Surrogate-model predictions

According to estimated r2SCAN+rVV10, CuAl2 (110) deposited on RuAl (110) has an ideal work of separation (W_sep) of 3.82 J/m2.

According to estimated r2SCAN+rVV10, Pnma Nb2C(100) on P42/mnm MgF2(110) (remark: this method failed a lab check: work of separation) has an ideal work of separation (W_sep) of 0.98 J/m2.

At the estimated r2SCAN+rVV10 level, P-3m1 Sb2Te(0001) on P6/mmm LaCu2(10-11) shows an ideal work of separation (W_sep) of 1.76 J/m2.

At the estimated r2SCAN+rVV10 level, WB2 (10-12) deposited on TaN (10-11) [P-6m2] shows an ideal work of separation (W_sep) of 4.79 J/m2.